{"compound": "orthorhombic La3SiN4F", "space_group": "Pnma, orthorhombic", "method": "ML-r²SCAN shifted to the HSE06 gap", "Abbe number": 16}
{"compound": "tetragonal Ba2SeS", "space_group": "I41/amd, tetragonal", "method": "ML-r²SCAN+rVV10 shifted to the HSE06 gap", "Abbe number": 12}
{"compound": "monoclinic CsCuGe8Te7S11", "space_group": "C2/c, monoclinic", "method": "ML-r²SCAN+rVV10 with independent particles and HSE06's gap", "Abbe number": 9}
{"compound": "Cd7O2(SbO6)(SbO4)", "space_group": "Imma", "method": "ML-r²SCAN+U shifted to the HSE06 gap", "Abbe number": 19}
{"compound": "orthorhombic Na2CdCeH8", "space_group": "Cmmm, orthorhombic", "method": "ML-r²SCAN shifted to the HSE06 gap", "Abbe number": 10}
{"compound": "trigonal Cs3Rb3ScFeB4O12", "space_group": "P-3m1, trigonal", "method": "ML-r²SCAN shifted to the HSE06 gap", "Abbe number": 30}
{"compound": "monoclinic CsInP2S7", "space_group": "C2, monoclinic", "method": "ML-r²SCAN+rVV10 shifted to the HSE06 gap", "Abbe number": 16}
{"compound": "monoclinic K3TlSeSO6", "space_group": "C2/c, monoclinic", "method": "ML-r²SCAN shifted to the HSE06 gap with spin–orbit coupling", "Abbe number": 32}
{"compound": "Sb11P11H30N6O4", "space_group": "P-1", "method": "ML-r²SCAN+rVV10 shifted to the HSE06 gap", "Abbe number": 6}
{"compound": "triclinic SrCaScSbO6", "space_group": "P-1, triclinic", "method": "ML-r²SCAN shifted to the HSE06 gap", "Abbe number": 46}
{"compound": "orthorhombic Ba3TeO4I2", "space_group": "Amm2, orthorhombic", "method": "ML-r²SCAN shifted to the HSE06 gap", "Abbe number": 28}
{"compound": "tetragonal Ba2MnSe2F2", "space_group": "I4/mmm, tetragonal", "method": "ML-r²SCAN shifted to the HSE06 gap", "Abbe number": 16}